Estimated by a model fitted to DFT

## rhombohedral Fe2O3 (01-12) grown on perovskite GdScO3 (110)
ML-r²SCAN+rVV10 results
work of separation W_sep: 2.09 J/m^2

## Fm-3m Rh(100) on R-3m Bi2Te2Se(0001)
ML-r²SCAN+rVV10 results
remark: this method failed a lab check: work of separation
work of separation W_sep: 1.71 J/m^2